Estimates, from a fitted model

# ML-estimated Debye temperature [K]; ML-estimated thermal conductivity [W m⁻¹ K⁻¹]; ML-estimated elastic modulus [GPa]; ML-estimated bulk modulus B [gigapascals]
Sr₃Fe₂RuCl₉, 230, 0.83, 39, 36.9
P2₁/m Cu₀.₀₅ZrO₀.₃Te₂.₇, 180, 3.51, 50, 42.3
V₂AuSi₄, 490, 9.8, 240, 163
ScCl₂Mn₉O₉, 420, 2.50, 100, 109
Na₃Nb₂, 200, 26.2, 24, 23.2
CsGdEuH₂O₂, 240, 1.80, 63, 42.2
NdSn₄Ru₂, 250, 7.0, 110, 106
TiAg₀.₀₅Cu₀.₉₅Ni₂, 400, 43.4, 180, 168
Cc TaB₂Pd₂, 350, 21.0, 260, 250
BaCuSn₃, 230, 31.5, 67, 53
TiS₁₂, 200, 1.80, 19, 11.0
K2Li3Mn2As3P, 260, 2.29, 50, 30.7
Co₀.₇Fe₁.₃As, 340, 2.64, 160, 139
LaNi₂AsSn, 290, 15.5, 120, 105
Ti₉Si₅C₈, 760, 32.2, 320, 179
SrCo₃N, 340, 7.9, 150, 123